| crystal | space group | system | functional | remark | result |
|---|---|---|---|---|---|
| melt-quenched amorphous germanium-silicon-arsenic-tellurium (11 at.% Ge, 6 at.% Si, 6 at.% As and 77 at.% Te) | - | - | ML-r2SCAN+rVV10 | a learned potential made the glass | E-modulus 18.8 GPa |
| orthorhombic BaZn₂Si₂O₇ | Cmcm, #63 | phosphorus atom occupying a silicon lattice site (P_Si) | ML-r2SCAN with HSE06 band edges | further charges may be stable | (0/−1) CTL above the VBM 5.00 eV |
| AuZn(110) [Pm-3m]/AlSb(110) [F-43m] stack | - | - | ML-r2SCAN+rVV10 | this method failed a lab check | work of interfacial separation 1.29 J/m^2 |
| orthorhombic ordered MgTe₀.₂₅Se₀.₇₅ | Pmn2₁, #31 | - | ML-G0W0 with spin-orbit coupling | - | predicted band gap 4.20 eV |
| junction between LaAl₀.₅Sc₀.₅O₃ and K₀.₅Na₀.₅Ta₀.₇₅Nb₀.₂₅O₃ on SrSnO₃(001) | - | - | an ML model of a dielectric-dependent hybrid with spin–orbit coupling | this method failed a lab check | VBO (first layer − the second layer) -0.11 eV |
| RhSi(100) [P2₁3]/PbTe(100) [Fm-3m] stack | - | - | ML-r2SCAN+rVV10 | this method failed a lab check | work of interfacial separation 1.03 J/m^2 |
| triclinic calcium pyroarsenate | P-1, #2 | - | ML-r2SCAN | without LO-TO splitting | highest optical phonon frequency at Γ 916 cm-1 |
| orthorhombic HoPtGe₂(011) surface | Immm, #71 | - | ML-RPBE | - | H adsorption energy (RPBE) -0.10 eV |
| monoclinic Cu₃Au₂Al₂(20-1) surface | C2/m, #12 | - | ML-r2SCAN | - | work function φ 4.55 eV |
| tetragonal Au₂AgGe | P4/mmm, #123 | - | ML-r2SCAN, quasi-harmonic to first order | - | r2SCAN-calculated average linear thermal expansivity at T = 300 K 23.3 ppm/K |
| MgBeGaSeS2 | P21/m | - | ML-r2SCAN | - | electronic part of the relative permittivity at the r²SCAN level 5.28 |
| VNi₃(001) [I4/mmm] contact on Cu₂WS₄(001) [I-42m] | - | - | ML-r2SCAN+rVV10 with HSE06 band edges | this method failed a lab check | Schottky barrier height for electrons 0.77 eV |
| P42/nmc ZrO2(001) on Pbcn CaNb2O6(010) | - | - | ML-r2SCAN+rVV10 with HSE06 band edges | - | VBO (film − the substrate) 0.18 eV |
| Fm-3m CoSi2(110) on Pm-3m RbCaF3(100) | - | - | ML-r2SCAN+rVV10 with HSE06 band edges | this method failed a lab check | Schottky barrier height for electrons 3.87 eV |
| β-AlGaO3/β-Ga2O3 on β-AlIn0.25Ga0.75O3(−201) | - | - | an ML model of a dielectric-dependent hybrid with spin–orbit coupling | this method failed a lab check | CBO (second layer − the first layer) -0.84 eV |
| amorphous SiO2/HfO2 with an oxide layer of 75% Sr and 25% Pm | - | - | ML-r2SCAN | a learned potential made the glass; this method failed a lab check; the HfO2 is largely crystalline | change in threshold voltage -1.038 V |